Estimates for ideal, clean interfaces

With estimated r2SCAN+rVV10, we obtain for a film of zinc (0001) on rock salt-structured lithium chloride (110) (remark: this method failed a lab check: a work of adhesion's change between two substrates) an interface separation energy of 0.33 J m-2.
Calculations on a cubic Co2MnSi (110)/trigonal germanium dioxide (10-10) junction with estimated r2SCAN+rVV10 (remark: this method failed a lab check: work of separation) yield a work of separation per unit area of 2.22 J m-2.
Calculations on a tantalum nitride (11-20) [P-6m2]/hexagonal beryllium (0001) junction with estimated r2SCAN+rVV10 yield a work of separation per unit area of 3.2 J m-2.
Calculations on a cubic lanthanum monosulfide (100)/hexagonal Nb3Te4 (10-10) junction with estimated r2SCAN+rVV10 yield a work of separation per unit area of 1.11 J m-2.